Estimated by a model fitted to DFT

Within ML-estimated r²SCAN+rVV10, rhombohedral AgScO2 (01-12) on top of tetragonal TlInSe2 (110) is found to have an interface separation energy of 0.75 J m-2. fcc Ag (111) on top of cubic Ca (111) was studied in ML-estimated r²SCAN+rVV10, where its interface separation energy equals 1.87 J m-2. Within ML-estimated r²SCAN+rVV10, cubic YPd3 (100) on top of tetragonal Ba2CaWO6 (110) (remark: this method failed a lab check: work of separation) is found to have an interface separation energy of 2.16 J m-2. cubic GeTe (110) on top of tetragonal XeF2 (101) was studied in ML-estimated r²SCAN+rVV10, where its interface separation energy equals 0.29 J m-2. cubic KCl (110) on top of cubic AlP (110) was studied in ML-estimated r²SCAN+rVV10, where its interface separation energy equals 0.39 J m-2. Within ML-estimated r²SCAN+rVV10, La (001) in contact with Mo2C (110) (remark: this method has passed no lab check, and failed one on pairs that react) is found to have a work of interfacial separation per unit area of 3.13 J m-2. C15 YPt2 (110) on top of orthorhombic Rb2PtS2 (001) was studied in ML-estimated r²SCAN+rVV10 (remark: this method failed a lab check: work of separation), where its interface separation energy equals 0.99 J m-2. Within ML-estimated r²SCAN+rVV10, hexagonal Ti (0001) on top of cubic CoGa (111) is found to have an interface separation energy of 5.19 J m-2.